{"compound": "CoPd4Ru3Pt", "space_group": "I4/m, No. 87", "method": "ML-DFT-r2SCAN", "bulk modulus [GPa]": 231}
{"compound": "SrCuGe3", "space_group": "I4mm, No. 107", "method": "ML-r²SCAN, quasi-harmonic to first order", "mean linear thermal expansion at 300 K by r2SCAN [10⁻⁶/K]": 18}
{"compound": "SrMnF6", "space_group": "R-3m, No. 166", "system": "(0001)-oriented surface, from the bulk band edges", "method": "ML-r²SCAN+U", "ionization potential [eV]": 9.2}
{"compound": "Ca4GeSi", "space_group": "R-3m, No. 166", "method": "ML-r²SCAN+rVV10", "mean lattice thermal conductivity with one isotope of each element at 300 K by the Boltzmann equation in r2SCAN [W/(m K)]": 6}
{"compound": "La2PaRh2", "space_group": "P4/mbm", "method": "ML-DFT-r2SCAN", "energy of formation [eV per atom]": -0.6}
{"compound": "Sc4TcC2Bi", "space_group": "P-6m2", "method": "ML-DFT-r2SCAN", "shear modulus [GPa]": 51}
{"compound": "CuZnGa4", "space_group": "P3m1", "method": "ML-DFT-r2SCAN", "estimated band gap [eV]": 0.0}
{"compound": "La4Te9PdW6Se6", "space_group": "P4mm, No. 99", "method": "ML-r²SCAN+rVV10", "plasma frequency [eV]": 1.6}
{"compound": "TiBi2", "space_group": "I4/mcm, No. 140", "method": "ML-r²SCAN+rVV10", "estimated band gap [eV]": 0.0}
{"compound": "KLuP2O7 (potassium lutetium pyrophosphate)", "space_group": "P-3m1, No. 164", "method": "ML-r²SCAN, with HSE06's ε∞", "static permittivity": 8}
{"compound": "InxAl1−xN (x = 0.3125)–AlxGa1−xN (x = 0.8125) heterointerface, pseudomorphic on AlN(0001)", "method": "ML-HSE06 + spin-orbit coupling", "remark": "this method failed a lab check", "hole barrier from the first layer into the second [eV]": 0.8}
{"compound": "LaC2 on top of Si(111), with interfacial S", "method": "ML-r²SCAN with HSE06 band edges", "remark": "this method failed a lab check", "electron barrier [eV]": 0.4}
{"compound": "Sr2MnCrO6", "space_group": "Pm", "method": "ML-r²SCAN+U", "estimated band gap [eV]": 0.4}
{"compound": "Fe13H5", "space_group": "I-43m, No. 217", "system": "(211)-oriented surface", "method": "ML-RPBE", "adsorption energy of H by RPBE [eV]": -0.4}
{"compound": "Cd3MgTe4", "space_group": "P-43m, No. 215", "system": "migration of the tellurium interstitial, path: the easiest", "method": "ML-r²SCAN+rVV10 on a learned potential's paths", "migration barrier [eV]": 0.2}
{"compound": "GdTeAt", "space_group": "Pmmn, No. 59", "system": "at 300 K", "method": "ML-DFT-r2SCAN", "isotopically pure lattice thermal conductivity [W/(m K)]": 1.6}